Machine-learning estimates, not calculations

compound  method  work of separation [J/m²]
P-3m1 TiSe$_2$ (0001)/R-3m PtCoO$_2$ (01-12) stack  surrogate r2SCAN+rVV10  0.9